These calculated values have been blurred a little, so none is exact

approximate HSE06 run on θ-Al2O3 (C2/m), Ga on Al's site next to Si on Al's site finished: pairing energy for Ga_Al⁰ + Si_Al¹⁺ → (Ga_Al-Si_Al)¹⁺ (positive if bound) = 0.37 eV
approximate HSE06 run on wurtzite GaN (P63mc), As on N's site next to Mn on Ga's site finished: pairing energy for As_N⁰ + Mn_Ga¹⁺ → (As_N-Mn_Ga)¹⁺ (positive if bound) = 1.22 eV
approximate HSE06 run on ferroelectric orthorhombic hafnia, Mg on the Hf site complexed with La on the Hf site (remark: the host may rearrange around La_Hf–Mg_Hf(+2); the host may rearrange around La_Hf(+1); the host may rearrange around Mg_Hf(+1)) finished: pairing energy for La_Hf¹⁺ + Mg_Hf¹⁺ → (La_Hf-Mg_Hf)²⁺ (positive if bound) = 0.52 eV